# ML estimates for known or invented materials (not first-principles results)

Crystal	Symmetry	Functional	Result
Sr9Sn2H6Pb	Pmm2	ML-r2SCAN	mean linear thermal expansion at 300 K 16.8 ppm/K
monoclinic Cu2HgSnTeS3	Cm	ML-r2SCAN	electronic permittivity by r2SCAN 13.4